Surrogate-model predictions

[ML-predicted HSE06 hybrid DFT] InGaZnO4 (P2/m, No. 10), Sr–As complex (Sr_Ga–As_Zn), ordered mixed crystal: binding energy of the complex (isolated defects minus complex) for Fermi level at the valence band maximum = 0.07 eV
[estimated HSE06 hybrid DFT] HfZrO4 (Pc, No. 7), Li–Be complex (Li_Zr–Be_Hf), ordered mixed crystal: binding energy of the complex (isolated defects minus complex) for Be_Hf^{0} + Li_Zr^{0} ⇌ (Be_Hf–Li_Zr)^{0} = 1.7 eV
[estimated HSE06 hybrid DFT] monoclinic HfO2 (P2_1/c, No. 14), Li–W complex (Li_i–W_Hf): binding energy of the complex (isolated defects minus complex) for W_Hf^{3-} + Li_i^{0} ⇌ (W_Hf–Li_i)^{3-} = 1.21 eV
[ML-predicted HSE06 hybrid DFT] GaN, Be–Sr complex (Be_i–Sr_Ga): binding energy of the complex (isolated defects minus complex) for Fermi level at the valence band maximum = 0.66 eV
[ML-estimated r2SCAN meta-GGA] BN (F-43m), Cr migration by the interstitial mechanism, zinc-blende, charge +3: migration barrier = 2.58 eV
[ML-HSE06 hybrid DFT] GaP, Si–In complex (Si_Ga–In_Ga): binding energy of the complex (isolated defects minus complex) for neutral pair from neutral constituents = 0.05 eV
[ML-HSE06 hybrid DFT] AlN, vacancy–vacancy complex (Vac_Al–Vac_Al) (remark: shallow levels aren't counted): (-/2-) thermodynamic transition level above the valence band edge = 2.28 eV
[ML-predicted HSE06 hybrid DFT] Si, Mn–In complex (Mn_i–In_Si): binding energy of the complex (isolated defects minus complex) for In_Si^{-} + Mn_i^{+} ⇌ (In_Si–Mn_i)^{0} = 0.71 eV
[ML-estimated HSE06 hybrid DFT] alpha-quartz SiO2 (P3_221, No. 154), Zn–Hf complex (Zn_Si–Hf_Si) (remark: shallow levels aren't counted): (+/0) thermodynamic transition level above the valence band edge = 0.12 eV
[ML-predicted HSE06 hybrid DFT] tetragonal SrTiO3 (I4/mcm), Na on Sr's site next to interstitial Ni: binding energy of the complex (isolated defects minus complex) for neutral pair from neutral constituents = 3.02 eV
[ML-predicted HSE06 hybrid DFT] monoclinic ZrO2 (P2_1/c, No. 14), Li–As complex (Li_i–As_Zr): binding energy of the complex (isolated defects minus complex) for neutral pair from neutral constituents = 2.83 eV
[estimated HSE06 hybrid DFT] CuAu-type InGaAs2, N–N complex (N_As–N_As), ordered mixed crystal: binding energy of the complex (isolated defects minus complex) for Fermi level at the conduction band minimum = -0.19 eV
[ML-predicted r2SCAN meta-GGA] 4H-SiC (P6_3mc, No. 186), Ca_i diffusion, +2 charge state: migration barrier = 2.39 eV
[ML-estimated HSE06 hybrid DFT] α-Al2O3 (R-3c), Be on Al's site next to Ge on Al's site (remark: shallow levels aren't counted): (0/2-) thermodynamic transition level above the valence band edge = 6.08 eV
[ML-estimated r2SCAN meta-GGA] diamond-cubic C (Fd-3m, No. 227), B_i diffusion, +3 charge state: migration barrier = 1.21 eV
[ML-estimated HSE06 hybrid DFT] alpha-quartz GeO2, Ni–C complex (Ni_Ge–C_O): binding energy of the complex (isolated defects minus complex) for Fermi level in the middle of the gap = 3.68 eV
[ML-predicted r2SCAN meta-GGA] Y3Al5O12 (Ia-3d), Cl migration by the vacancy mechanism, garnet, on O's site, paired with a vacancy of O, charge +3: migration barrier = 1.91 eV
[estimated HSE06 hybrid DFT] zinc-blende SiGe, S–As complex (S_Ge–As_Si), ordered mixed crystal (remark: shallow levels aren't counted): (+/0) thermodynamic transition level above the valence band edge = 0.99 eV
[estimated HSE06 hybrid DFT] β-Si3N4 (P63/m), vacancy of Si next to interstitial vanadium (V, which isn't a vacancy): binding energy of the complex (isolated defects minus complex) for Vac_Si^{-} + vanadium_i^{2+} ⇌ (Vac_Si–vanadium_i)^{+} = 4.71 eV
[ML-predicted HSE06 hybrid DFT] Ge, Be–In complex (Be_i–In_Ge): binding energy of the complex (isolated defects minus complex) for Fermi level at the valence band maximum = 0.86 eV
[estimated r2SCAN meta-GGA] ZnSe (F-43m), Sb migration by the interstitial mechanism, zinc-blende, charge +3: migration barrier = 1.34 eV
[ML-predicted HSE06 hybrid DFT] MgO, H–Cl complex (H_i–Cl_i) (remark: shallow levels aren't counted): (0/2-) thermodynamic transition level above the valence band edge = 5.57 eV
[surrogate HSE06 hybrid DFT] GaAs, vacancy–Cl complex (Vac_Ga–Cl_As): binding energy of the complex (isolated defects minus complex) for neutral pair from neutral constituents = 3.54 eV
[ML-estimated HSE06 hybrid DFT] hafnon (HfSiO4), P–As complex (P_Si–As_O) (remark: shallow levels aren't counted): (3+/2+) thermodynamic transition level above the valence band edge = 1.44 eV